These calculated values have been blurred a little, so none is exact.

Evaluating the n-type barrier height for a RhIn contact to AlGaN₂(0001̄) (remark: this method failed its lab check) with approximate r2SCAN with HSE06 band edges gives about 3.3 eV.
The approximate r2SCAN+rVV10 interface separation energy for the Co(0001)/N-terminated Ta₂N(0001) interface (remark: this method failed its lab check) is about 2.86 J/m^2.
In this work, the relative energy (Si site in the 2nd atomic layer of Si₀.₇₅Ge₀.₂₅ vs. main interface site) for In_Ge or In_Si at the Si₀.₇₅Ge₀.₂₅/Si(110) interface (2D concentration of 1.19×10¹⁴ atoms per cm²) (remark: the alloy is an ordered stand-in) at the approximate HSE06 level is about 0.09 eV.
We report the approximate r²SCAN E(d = 5.92 Å) − E(nearest pair) for q = -2 (lowest found) for Sn on In's site next to a vacancy of In in CuAu-I ordered InGaAs2 (P-4m2, an ordered alloy) (remark: Sn_In–v_In can rearrange into a lower defect) as 0.16 eV.
For the energy of segregation to the interface from within In₀.₅Ga₀.₅As for an interfacial Cd impurity occupying the Al, Ga or In site in the In₀.₅Al₀.₅As-on-In₀.₅Ga₀.₅As(001) heterostructure (2D concentration of 0.72×10¹⁴ atoms per cm²), the approximate r²SCAN value is -0.07 eV.
Approximate r²SCAN | Ta migration by the interstitial mechanism in GaP (F-43m, zinc-blende, charge +2, unpaired electrons: 3) (remark: If the spin changes on the way, to 1 unpaired electrons, the barrier in r2SCAN could be as low as 1.89 eV; If the spin changes on the way, to 1 unpaired electrons, the barrier in HSE06 could be as low as 2.06 eV) | 3D migration energy barrier Em | 1.5 eV
